Surrogate-model predictions for known or invented materials

With ML-r2SCAN, we obtain for a neutral Au vacancy in Y5Au2In4 [Pbam] (Au-rich) a formation enthalpy of 2.07 eV.
Calculations on C on S's site in Cu2WS4 [I-42m] with ML-HSE06 (remark: further charges may be stable) yield a (1-/0) defect level above the top of the valence band of 1.38 eV.
With ML-r²SCAN+rVV10 with HSE06 band edges, we obtain for Fm-3m PbTe(111) on P41212 TeO2(110) a valence band discontinuity ΔE$_v$ (positive if higher in PbTe) of 2.16 eV.
Calculations on a neutral vacant Zn site in Zn$_4$AuCu [C2/m, monoclinic] (Zn-rich) with ML-r2SCAN yield a formation enthalpy of 0.27 eV.
With ML-r2SCAN, we obtain for Ba3PrRhO6 [R-3c] a hole effective mass m$_h$* of 5.2 mₑ.
With ML-r²SCAN+rVV10, we obtain for TiLaSbS$_6$ [P2$_1$/m, monoclinic] an estimated VBM–CBM gap of 0.46 eV.
With ML-HSE06 + SOC, we obtain for an In$_{0.6875}$Al$_{0.1875}$Ga$_{0.125}$As/In$_{0.875}$Al$_{0.125}$As heterostructure, coherently strained to (001)-oriented InP (remark: this method failed a lab check) a valence band discontinuity ΔE$_v$ (positive if higher in In$_{0.6875}$Al$_{0.1875}$Ga$_{0.125}$As) of -0.09 eV.
Calculations on NiTaSi(210) surface [Pnma, orthorhombic] with ML-RPBE yield a RPBE adsorption energy of Cl of -1.51 eV.